Estimates, from a fitted model

Columns: ML-estimated highest phonon frequency [cm⁻¹]; ML-estimated room-temperature thermal conductivity [W/mK]; ML-estimated formation enthalpy [eV/at.]; ML-estimated Debye θ [kelvin]; ML-estimated mean atomic volume [Å^3]
Cs2RbPtICl6 is 321 0.40 -1.5 130 33
Ba0.82Sm3.18Sb3 is 169 2.8 -1.3 200 32
BaAl2Se4 [I-4] is 414 1.4 -1.6 230 28
Ga3S2Se is 356 8.0 -1.0 230 22
Ce3Al2N4 is 663 4.3 -1.6 440 15.0
Ho2SnF2 is 340 9 -2.8 250 19.9
TbDyS3 is 335 1.4 -2.3 290 22
Cs12Zn3Fe4Cl30 is 318 0.8 -1.8 160 30
BaFe0.8Bi0.2O2.62 is 704 2.2 -2.3 350 14.9
Cu2Pt11 [Pm-3] is 209 52 -0.04 260 14.6
Mg2As1.26P0.74O7 is 1172 4.0 -2.5 580 11.4
CoBr2O6 is 926 2.5 -0.27 250 14.7
Tl3AsO3 is 653 0.77 -1.0 140 20
AgBC is 1443 17 0.24 460 11.2
Ce2WN4 [Fddd] is 847 4.7 -1.4 340 15.5
LaAl3B4O12 is 1367 6.6 -3.2 660 9.3
Ag2SnCl6 is 313 0.61 -0.9 150 25
BaLa2Cr2Te7 is 225 0.62 -1.2 190 30
SnSiO4 is 1037 20 -2.5 570 11.6
K2Cu(SeO3)2 is 856 1.8 -1.4 270 16.2
CdSeO4 is 895 3.8 -1.1 310 13.4
Rb2AgBiBr6 is 179 0.37 -1.2 140 35
TbO6 is 1292 1.7 -1.2 250 14.5
RbNb(SiO3)3 is 1156 2.2 -3.0 480 14.7
I0.04Br0.96 is 304 0.64 -0.06 110 34
Rb2ScO3 is 648 2.0 -2.5 290 18.9
NaVOF4 is 976 1.6 -2.8 300 13.6
defect chalcopyrite Al2HgTe4 is 336 1.2 -0.50 180 31
GaH4CN is 2798 2.7 -0.25 300 10.7
Gd2MnFeCuS7 is 384 1.7 -1.3 290 20
Nd2MnRuO6 [P21/c] is 634 2.4 -2.7 390 12.3
AsNCl6O2 is 1367 1.0 -0.47 160 23